SrZrN2 (10-14) grown on Cu2O (110) by ML-r²SCAN+rVV10 (remark: this method failed a lab check) -> interfacial work of separation 1.96 J/m^2
K3BrCl2 (space group C2) by ML-r²SCAN+rVV10 -> m_e* 0.44 mₑ
Be2Ge2As3P (space group C2), Be/Ge site exchange, charge: 0 by ML-DFT-r2SCAN -> energy required to interchange two atoms on nearby lattice sites 0.84 eV
amorphous Zr77La15Hf8 oxide by ML-r²SCAN with HSE06's shift (remark: a learned potential made the glass; this method failed a lab check) -> estimated Tauc gap 5.15 eV
Pt4Si (space group P4/nmm), Si/Pt site exchange, charge: 0 by ML-DFT-r2SCAN -> energy required to interchange two atoms on nearby lattice sites 2.58 eV
RhSb on F-terminated diamond(001) by ML-r²SCAN with HSE06 band edges (remark: this method failed a lab check) -> n-type barrier height 1.63 eV
Li3PO4 (space group P63) by ML-DFT-r2SCAN -> formation energy -2.57 eV atom⁻¹
(1 0 2)-oriented BaAg6Ge2 surface (space group P4/mmm) by ML-r²SCAN+rVV10 -> electron work function 3.83 eV
amorphous Si31.3Al6.7Sr1.6O32.6N27.8 by ML-r²SCAN with HSE06's shift (remark: a learned potential made the glass; this method failed a lab check) -> estimated Tauc gap 5.24 eV
IrTl on amorphous ZrO2 by ML-DFT-r2SCAN (remark: a learned potential made the glass) -> unrelaxed work of separation 0.32 J/m^2
Ga0.875In0.125Sb–Al0.25In0.75As heterointerface on a (001) GaSb substrate by ML-HSE06 + SOC (remark: this method failed a lab check) -> conduction band offset E_c(In0.75Al0.25As) − E_c(In0.125Ga0.875Sb) -0.50 eV
Nb (space group Im-3m), dilute Ba solute by ML-DFT-r2SCAN -> ΔH_sol (elemental solute reference) 4.03 eV
CaMgBe3Zn3Se8 (space group C2/c) by ML-r²SCAN+rVV10 -> estimated energy band gap 2.64 eV
Pd host with Ir solute at T = 850 K by ML-DFT-r2SCAN -> intergranular segregation free energy -0.13 eV
tantalum-nickel-niobium-boron glass (76 at.% Ta, 11 at.% Ni, 8 at.% Nb and 5 at.% B) by ML-DFT-r2SCAN (remark: a learned potential made the glass) -> formation energy 0.06 eV atom⁻¹
Nb0.8As0.2O2.5/Si by ML-r²SCAN with hybrid band edges (remark: a learned potential made the glass; this method failed a lab check) -> conduction-edge offset (barrier for electrons) 0.32 eV
In0.375Al0.625N/In0.25Ga0.75N on GaN(0001) by ML-HSE06 + SOC (remark: this method failed a lab check) -> valence band offset E_v(In0.375Al0.625N) − E_v(In0.25Ga0.75N) -0.19 eV
Ir (111)/Li2O (110) (antifluorite type) interface by ML-r²SCAN+rVV10 with HSE06 band edges -> n-type barrier height 4.06 eV
C11H8Cl4N3ORe (space group P-1) by ML-r²SCAN+rVV10 -> formation energy -0.23 eV atom⁻¹
WC (11-20) grown on Te (10-10) by ML-r²SCAN+rVV10 (remark: this method failed a lab check) -> interfacial work of separation 2.18 J/m^2
Ba4Sn11O26 (space group P1) by ML-DFT-r2SCAN -> m_e* 0.35 mₑ
Zr6Sc9N6O4 (space group Amm2) by ML-DFT-r2SCAN -> electrical resistivity at 300 K 49 μΩ·cm
(2 0 -1)-oriented PdSc32Se32S15 surface (space group Cm), from the bulk band edges by ML-r²SCAN+rVV10 -> VBM depth below vacuum 5.47 eV
K2Na3AuO4 (space group C2/m), temperature: 300 by ML-DFT-r2SCAN -> Tr(κ_L)/3 of the isotopically pure material at 300 K (BTE, r2SCAN functional) 3.00 W m⁻¹ K⁻¹